Output of a DFT surrogate for possibly hypothetical materials (not calculations)

Q: What does ML-r²SCAN with HSE06's shift give for glassy Al0.45Si0.44La0.11O1.498N0.148 (remark: a learned potential made the glass; this method failed a lab check)?
A: The estimated Tauc gap is 5.98 eV.